LaYTe3 [Pnma] by ML-r2SCAN shifted to the HSE06 gap + SOC → theoretical maximum power conversion efficiency of a 0.5 μm thick solar cell from direct absorption 7.0 %
Ce1 F5 K1 [C2/c] by ML-r2SCAN shifted to the HSE06 gap → theoretical maximum power conversion efficiency of a 0.5 μm thick solar cell from direct absorption 0.0 %
Cd2 O5 Y2 [Ima2] by ML-r2SCAN shifted to the HSE06 gap → theoretical maximum power conversion efficiency of a 0.5 μm thick solar cell from direct absorption 3.1 %
O16 Sr2 Zr7 [R3̄] by ML-r2SCAN shifted to the HSE06 gap → theoretical maximum power conversion efficiency of a 0.5 μm thick solar cell from direct absorption 0.0 %
C6H6InO6SbZn [P21/m] by ML-r2SCAN+rVV10 shifted to the HSE06 gap → theoretical maximum power conversion efficiency of a 0.5 μm thick solar cell from direct absorption 0.0 %
As2 Ba2 Te6 [P2₁/c] by ML-r2SCAN+rVV10 shifted to the HSE06 gap → theoretical maximum power conversion efficiency of a 0.5 μm thick solar cell from direct absorption 26.5 %
Bi1 O6 Sb1 Sr1 [P312] by ML-r2SCAN+rVV10 shifted to the HSE06 gap → theoretical maximum power conversion efficiency of a 0.5 μm thick solar cell from direct absorption 0.7 %
K2 Se3 Sn1 [P1̄] by ML-r2SCAN+rVV10 shifted to the HSE06 gap → theoretical maximum power conversion efficiency of a 0.5 μm thick solar cell from direct absorption 8.2 %
C8H9I3O2Mo [P-1] by ML-r2SCAN+rVV10 shifted to the HSE06 gap → theoretical maximum power conversion efficiency of a 0.5 μm thick solar cell from direct absorption 14.2 %
Pt1 S3 Se1 Sn1 [Pmn2₁] by ML-r2SCAN+rVV10 shifted to the HSE06 gap → theoretical maximum power conversion efficiency of a 0.5 μm thick solar cell from direct absorption 17.7 %
C₆H₈Cl₂CuP₄ [P1̄] by ML-r2SCAN+rVV10 shifted to the HSE06 gap → theoretical maximum power conversion efficiency of a 0.5 μm thick solar cell from direct absorption 3.4 %
Ac1 F6 Mn1 Sn1 [P312] by ML-r2SCAN+U shifted to the HSE06 gap → theoretical maximum power conversion efficiency of a 0.5 μm thick solar cell from direct absorption 0.0 %
Ge1 O14 P4 Sr2 [C2/c] by ML-r2SCAN+U shifted to the HSE06 gap → theoretical maximum power conversion efficiency of a 0.5 μm thick solar cell from direct absorption 0.0 %
P1 Pt1 Sb1 [P2₁3] by ML-r2SCAN shifted to the HSE06 gap → theoretical maximum power conversion efficiency of a 0.5 μm thick solar cell from direct absorption 15.2 %
K3AlSb2 [Ibam] by ML-r2SCAN+rVV10 shifted to the HSE06 gap → theoretical maximum power conversion efficiency of a 0.5 μm thick solar cell from direct absorption 24.3 %
O5 Ta2 [Immm] by ML-r2SCAN+U+rVV10 shifted to the HSE06 gap → theoretical maximum power conversion efficiency of a 0.5 μm thick solar cell from direct absorption 0.0 %
Cu1 K1 Te3 Zr1 [Pnma] by ML-r2SCAN+rVV10 shifted to the HSE06 gap → theoretical maximum power conversion efficiency of a 0.5 μm thick solar cell from direct absorption 15.8 %
Cd3 Cs1 Na1 O4 [Cm] by ML-r2SCAN shifted to the HSE06 gap → theoretical maximum power conversion efficiency of a 0.5 μm thick solar cell from direct absorption 21.8 %
Ba1 Ir1 Se3 [C2/m] by ML-r2SCAN+rVV10 shifted to the HSE06 gap → theoretical maximum power conversion efficiency of a 0.5 μm thick solar cell from direct absorption 21.9 %
Ba3 Ga10 Mn2 O20 [P2₁/m] by ML-r2SCAN shifted to the HSE06 gap → theoretical maximum power conversion efficiency of a 0.5 μm thick solar cell from direct absorption 1.0 %
Cs1 P2 Rb1 Ti1 [F222] by ML-r2SCAN+rVV10 shifted to the HSE06 gap → theoretical maximum power conversion efficiency of a 0.5 μm thick solar cell from direct absorption 27.6 %
Cs3 Lu1 Nb2 O8 [P3̄m1] by ML-r2SCAN shifted to the HSE06 gap → theoretical maximum power conversion efficiency of a 0.5 μm thick solar cell from direct absorption 0.0 %
K1 Pd1 Rb1 S2 [Imm2] by ML-r2SCAN shifted to the HSE06 gap + SOC → theoretical maximum power conversion efficiency of a 0.5 μm thick solar cell from direct absorption 6.9 %
KAg2YCl6 [P21/c] by ML-r2SCAN shifted to the HSE06 gap + SOC → theoretical maximum power conversion efficiency of a 0.5 μm thick solar cell from direct absorption 0.0 %
F2 H12 Sr7 [P6̄] by ML-r2SCAN shifted to the HSE06 gap → theoretical maximum power conversion efficiency of a 0.5 μm thick solar cell from direct absorption 0.0 %
Cr1 F4 Rb1 [Pbcm] by ML-r2SCAN+U shifted to the HSE06 gap → theoretical maximum power conversion efficiency of a 0.5 μm thick solar cell from direct absorption 0.1 %
O12 Rb1 Se2 V3 [Ama2] by ML-r2SCAN shifted to the HSE06 gap → theoretical maximum power conversion efficiency of a 0.5 μm thick solar cell from direct absorption 1.4 %
Mg1 Nb2 S4 [Pnnm] by ML-r2SCAN shifted to the HSE06 gap → theoretical maximum power conversion efficiency of a 0.5 μm thick solar cell from direct absorption 14.1 %
Cu2 O6 Sr1 Y2 [I4/mmm] by ML-r2SCAN+U shifted to the HSE06 gap → theoretical maximum power conversion efficiency of a 0.5 μm thick solar cell from direct absorption 1.3 %
N1 O6 Te1 Y1 [Cmce] by ML-r2SCAN+rVV10 shifted to the HSE06 gap → theoretical maximum power conversion efficiency of a 0.5 μm thick solar cell from direct absorption 0.0 %
O7 Ru1 Sm3 [C222₁] by ML-r2SCAN shifted to the HSE06 gap → theoretical maximum power conversion efficiency of a 0.5 μm thick solar cell from direct absorption 11.4 %
CrAs5S12 [P-4m2] by ML-r2SCAN+U shifted to the HSE06 gap → theoretical maximum power conversion efficiency of a 0.5 μm thick solar cell from direct absorption 20.1 %